Surrogate-model predictions

| crystal | theory | work of separation [J/m²] |
|---|---|---|
| film of YSe(100) on CuAl(10-1) | ML-r²SCAN+rVV10 | 1.66 |
| film of PtGe(011) on AlB2-type YSi₂(11-20) | ML-r²SCAN+rVV10 | 1.68 |
| film of Ba₂ZnO₃(001) on LiF(100) | ML-r²SCAN+rVV10 | 0.53 |
| film of TiIr₃(100) on HfGe₂(001) | ML-r²SCAN+rVV10 | 4.42 |